Values estimated by a neural network for real and hypothetical materials (not calculations).

When FeCoP6 (P-6m2) is calculated with ML-r2SCAN, the imaginary part of the dielectric function at 633 nm is 13.2. When intermetallic MgPt₃Zn₂ (Cmmm) is calculated with ML-r2SCAN, the imaginary part of the dielectric function at 633 nm is 15.6. We ran ML-r2SCAN on intermetallic HfCo₅ (F-43m) and found that its imaginary part of the dielectric function at 633 nm is 24.1. We ran ML-r2SCAN on the samarium chromium cobalt carbide Sm₂Cr₂Co₂C₅ (P-6m2) and found that its imaginary part of the dielectric function at 633 nm is 19.7. When intermetallic LaPdCuAl₂ (I-4m2) is calculated with ML-r2SCAN, the imaginary part of the dielectric function at 633 nm is 11.1. When intermetallic Ru₇Mo₅ (Cmmm) is calculated with ML-r2SCAN, the imaginary part of the dielectric function at 633 nm is 44.1. We ran ML-r2SCAN on intermetallic La₄Mg (I4/m) and found that its imaginary part of the dielectric function at 633 nm is 22.9. When SiSn (Pm-3m) is calculated with ML-r2SCAN, the imaginary part of the dielectric function at 633 nm is 25.2. We ran ML-r2SCAN on Mg2IrB3 (P63/mmc) and found that its imaginary part of the dielectric function at 633 nm is 13.9. When intermetallic Nb₄RuIrSn₂ (P-6m2) is calculated with ML-r2SCAN, the imaginary part of the dielectric function at 633 nm is 28.1. We ran ML-r2SCAN on intermetallic Ca₄Pt (I4₁/amd) and found that its imaginary part of the dielectric function at 633 nm is 6.7. When intermetallic Sr₂La₃Au₂ (P2₁/c) is calculated with ML-r2SCAN, the imaginary part of the dielectric function at 633 nm is 14.4.